A fitted model's guesses for real and hypothetical materials.

Calculations on a neutral missing Se atom in monoclinic CrVSe3 [P2_1/m, #11] (at the Se-rich extreme) with ML-r2SCAN+rVV10 yield a formation enthalpy of 2.77 eV. With ML-r2SCAN meta-GGA, we obtain for NdMo2Fe10 [Immm] (remark: 4f levels left out) a predicted electronic band gap of 0.00 eV. Calculations on Al on Be's site in BeTa2O6 [P42/mnm] with ML-r2SCAN with HSE06 band edges (remark: further charges may be stable) yield an ε(+1/0) − Ev of 3.71 eV. Calculations on monoclinic ZrSe3 [P2_1/m, #11] with ML-G0W0 with spin-orbit coupling yield a predicted electronic band gap of 1.19 eV. Calculations on Zr0.61Si0.39OxNy glass (N/(N+O) = 0.32) with ML-r2SCAN+rVV10 (remark: a learned potential made the glass) yield a formation energy E_f of -2.71 eV per atom. With ML-HSE06 with spin–orbit coupling, we obtain for the In0.375Al0.625As0.625P0.375/InAs1−xPx (x = 0.75) heterojunction, pseudomorphic on GaSb(001) (remark: this method failed a lab check) a conduction-band offset (InAs0.25P0.75 minus In0.375Al0.625As0.625P0.375) of -0.52 eV. Calculations on the monoclinic Ba3NiInO6(0 0 1) surface [C2/c, #15] (from the bulk band edges) with ML-r2SCAN+U yield an IP of 4.31 eV. With ML-r2SCAN meta-GGA, we obtain for the orthorhombic Pd3PtB(1 1 0) surface [Immm, #71] an E_surf of 1.56 J m-2. With ML-r2SCAN+rVV10, we obtain for monoclinic Cs4KY2AgCl12 [P2_1, #4] a formation enthalpy of -2.37 eV per atom. Calculations on a dilute Mn solute in Fe [P63/mmc] with ML-r2SCAN meta-GGA yield a ΔH_sol (elemental solute reference) of 0.17 eV. Calculations on the (001) surface of TaCrPdAu4 [C2/m] with ML-r2SCAN+rVV10 yield a work function Φ of 4.75 eV. Calculations on the (11-20) surface of ZnB4As4S [R3m] with ML-r2SCAN+rVV10 yield an IP of 5.31 eV.